{"formula": "Mn₅Si₃ (211)", "sg": "Im3̄m", "xc": "ML-DFT-r2SCAN", "WF [eV]": 4.3}